{"compound": "R-3m AgScO2(0001) on Fd-3m Si(100)", "method": "ML-r2SCAN+rVV10 with HSE06 band edges", "valence band lineup (film measured from the substrate) [eV]": -1.1}
{"compound": "ScN(100) (Fm-3m) covered by CdBr₂(0001) (P6₃mc) [4H polytype]", "method": "ML-r2SCAN+rVV10 with HSE06 band edges", "valence band lineup (film measured from the substrate) [eV]": -3.6}
{"compound": "LaAlO₃(0001) (R-3c) covered by MgO(100) (Fm-3m)", "method": "ML-r2SCAN+rVV10 with HSE06 band edges", "valence band lineup (film measured from the substrate) [eV]": 1.6}
{"compound": "RbLaO₂(10-14) (R-3m) covered by InGaSb₂(100) (P-4m2) [zincblende (110)]", "method": "ML-r2SCAN+rVV10 with HSE06 band edges", "valence band lineup (film measured from the substrate) [eV]": 1.9}